crystal, space group, system, functional, remark, result
cubic HfZrTaPd, F-43m, -, ML-r²SCAN, -, predicted band gap 0.00 eV
CoPtTe4, Pmna, -, ML-r2SCAN+rVV10, -, predicted band gap 0.00 eV
Sr2NiO4, I4/mmm, "neutral O vacancy, O-rich", ML-r²SCAN, -, defect formation energy 0.37 eV
NiSi2(111)/1L SnSe contact, -, -, ML-r2SCAN+rVV10, -, unrelaxed work of separation 0.98 J/m²
Al(111)/1L Bi2Se3 contact, -, -, ML-r2SCAN+rVV10 with HSE06 band edges, this method failed a lab check, electron barrier -0.86 eV
LiAgCd2F6, Pmc21, -, ML-r2SCAN+rVV10, -, predicted band gap 1.97 eV
tetragonal V4ZnBiC2, P4/nmm, -, ML-r²SCAN, -, predicted band gap 0.00 eV
SrBi2O(BO3)2, P63/m, -, ML-G0W0 with spin-orbit coupling, -, predicted band gap 4.21 eV